Machine-learning estimates for possibly hypothetical materials (not simulated directly)

According to ML-r²SCAN shifted to the HSE06 gap, Ba2Sr2BeO5 (P-1) has a birefringence value (Δn) at λ = 589 nm of 0.028.